Estimated by a model fitted to DFT

monoclinic HfO2, vacancy-assisted Mn on Hf sites (with V_Hf) carrying total charge -4 / estimated HSE06 / migration energy: 2.96 eV